Rough figures, taken from calculations and perturbed at random

The Ba-on-Hf substitution in the first coordination shell of Ba at a site normally held by Hf in monoclinic HfO2 (P21/c) was studied in approximate HSE06 (remark: Ba_Hf–Ba_Hf(-2) has rearranged away from the named sites), where its ε(-2/-4) − E_V equals 1.72 eV. Interstitial S atoms in the +2 charge state in garnet Y3Al5O12 was studied in approximate r2SCAN, where its migration barrier (in all three dimensions) equals 1.19 eV. Within approximate HSE06, a complex of a C_Ga substitution and a H interstitial in wurtzite GaN (P63mc) is found to have a ε(+2/0) − E_V of 1.52 eV. Within approximate HSE06, the Si_Ge substitutional defect with the Ge monovacancy as its nearest neighbour in germanium (remark: Si_Ge–v_Ge(-4) is lower with its parts further apart; at or just beyond a band edge in HSE06) is found to have a transition level above valence band (-3/-4) of 0.65 eV.